# Estimates from a network trained on simulations for known or invented materials (not simulated directly)

ML-r²SCAN gives the (100) surface of MgGa4ON4 (space group Imm2, no. 44) an IP of 5.41 eV.
ML-r²SCAN predicts that the (100) surface of C8N10O (space group P222_1, no. 17) has an IP of 7.92 eV.
ML-r²SCAN predicts that the (100) surface of MgInAlSiO6 (space group P2_1, no. 4) has an IP of 6.70 eV.
ML-r²SCAN+rVV10 predicts that the (01-12) surface of Sr3In4O9 (space group R32, no. 155) has an IP of 4.76 eV.
ML-r²SCAN gives the (11-20) surface of BaLaInTiO6 (space group R3, no. 146) an IP of 6.07 eV.
ML-r²SCAN gives the (121) surface of SrC2 (space group Immm, no. 71) an IP of 4.80 eV.
ML-r²SCAN gives the (110) surface of Fr3BeH5 (space group I4/mcm, no. 140) an IP of 3.60 eV.
ML-r²SCAN predicts that the (101) surface of Na12Sc3Ge3O17 (space group P-1) has an IP of 4.47 eV.
ML-r²SCAN predicts that the (10-11) surface of KTa(BO3)2 (space group R-3, no. 148) has an IP of 6.48 eV.
ML-r²SCAN predicts that the (011) surface of Fr2PdSe2 (space group Immm, no. 71) has an IP of 2.90 eV.
ML-r²SCAN gives the (010) surface of LiZn5Zr12O30 (space group Cm, no. 8) an IP of 6.32 eV.
ML-r²SCAN+rVV10 predicts that the (001) surface of HgBeS2 (space group P-4m2, no. 115) has an IP of 5.51 eV.
ML-r²SCAN predicts that the (010) surface of La3CuO5 (space group P1, no. 1) has an IP of 3.75 eV.
ML-r²SCAN gives the (110) surface of Ba4Al6O12Se (space group I-43m, no. 217) an IP of 3.72 eV.
ML-r²SCAN predicts that the (100) surface of YVS3 (space group Pnma) has an IP of 5.30 eV.
ML-r²SCAN+U gives the (111) surface of Zn2TcSe4 (space group Pbam, no. 55) an IP of 5.39 eV.